{"compound": "Lu2PI2 homobilayer", "method": "ML-r2SCAN+rVV10", "remark": "this method failed a lab check", "ideal work of separation [J m-2]": 0.247}